## monoclinic PbBiPO<sub>5</sub> [#7]
ML-DFT-HSE06 results
estimated smallest valence-to-conduction band separation at the same k-point: 4.7 eV

## YTm₂KO₄I₂ [P4/mmm]
ML-DFT-HSE06 results
remark: 4f levels left out
estimated smallest valence-to-conduction band separation at the same k-point: 4.4 eV

## triclinic ZnGaTiN<sub>3</sub> [#2]
ML-DFT-r2SCAN results
estimated smallest valence-to-conduction band separation at the same k-point: 2.5 eV

## hexagonal FrP<sub>4</sub>O<sub>6</sub>I [#191]
ML-DFT-HSE06 results
estimated smallest valence-to-conduction band separation at the same k-point: 4.5 eV